Properties predicted by machine learning for real and hypothetical materials

ML-r²SCAN+rVV10 with HSE06 band edges predicts that Nd at the Rb position in Rb3YAc2Te6 (C2/m) (at the defect's most favorable μ limit) (remark: further charges may be stable) has a formation energy (E_F = E_g/2) of -0.4 eV. an ML model of the study of a defect (r²SCAN, against HSE06's band edges) predicts that Bi at the Se position in Ga5P3Se2S (Pmm2) (remark: further charges may be stable) has a mid-gap defect formation energy in the most favourable chemical-potential limit of 1.4 eV. ML-r²SCAN+rVV10 with HSE06 band edges predicts that an As antisite on the Ge site in Zn3GeAs2S2 (P1) (at the defect's most favorable μ limit) (remark: further charges may be stable) has a formation energy (E_F = E_g/2) of 1.2 eV. ML-r²SCAN with HSE06 band edges predicts that Sn on Bi's site in Bi(BF4)3 (P63/m) (in the growth that favours it most) (remark: further charges may be stable) has a formation energy (E_F = E_g/2) of 0.7 eV.